1. MnN3Ti2 (#139), (001)-oriented surface: ML-r2SCAN work function 3.11 eV